Output of a DFT surrogate for known or invented materials.

When amorphous Si0.317C0.341N0.341:H (18 at.% H, ρ = 2.306 g/cm³) is calculated with ML-r2SCAN+rVV10 (remark: a learned potential made the glass), the Young's modulus is 153 GPa.